Estimated by a model fitted to DFT

4H-SiC, Al at a site normally held by C paired with a single O atom replacing C at nearest-neighbour distance by ML-predicted HSE06 (remark: shallow levels aren't counted) => ε(+1/0) above the valence band maximum 2.43 eV
m-HfO2, Ca on Hf's site next to interstitial Fe by surrogate HSE06 (remark: shallow levels aren't counted) => location of ε(+2/+1) above the valence band edge 1.15 eV